Values estimated by a neural network for materials that may not exist

Calculations on orthorhombic PdSe₂ (001) grown on cubic ZnAl₂O₄ (100), fit 2 with ML-r²SCAN+rVV10 with HSE06 band edges yield a VBO (PdSe₂ relative to ZnAl₂O₄) of 3.58 eV.

With ML-r²SCAN+rVV10 with HSE06 band edges, we obtain for Cmcm InVO4(010) on R-3m RbYS2(0001) a VBO (InVO₄ relative to RbYS₂) of -3.65 eV.

Calculations on orthorhombic RuAs₂ (101) grown on tetragonal BiOI (001), fit 2 with ML-r²SCAN+rVV10 with HSE06 band edges yield a VBO (RuAs₂ relative to BiOI) of 2.05 eV.

Calculations on cubic ZnSe (110) grown on monoclinic As₂Se₃ (010) with ML-r²SCAN+rVV10 with HSE06 band edges yield a VBO (ZnSe relative to As₂Se₃) of -0.24 eV.

Calculations on orthorhombic GeSe (100) grown on trigonal Pr₂O₂Se (0001) with ML-r²SCAN+rVV10 with HSE06 band edges (remark: 4f levels left out) yield a VBO (GeSe relative to Pr₂O₂Se) of 0.81 eV.

Calculations on orthorhombic SiSe₂ (110) grown on monoclinic In₆S₇ (101), fit 2 with ML-r²SCAN+rVV10 with HSE06 band edges yield a VBO (SiSe₂ relative to In₆S₇) of -1.46 eV.

With ML-r²SCAN+rVV10 with HSE06 band edges, we obtain for rhombohedral Ga₂O₃ (0001) grown on orthorhombic TaVO₅ (100) a VBO (Ga₂O₃ relative to TaVO₅) of 1.46 eV.

Calculations on trigonal Ge₂Sb₂Te₅ (0001) grown on orthorhombic Y₃TaO₇ (110) with ML-r²SCAN+rVV10 with HSE06 band edges yield a VBO (Ge₂Sb₂Te₅ relative to Y₃TaO₇) of 2.74 eV.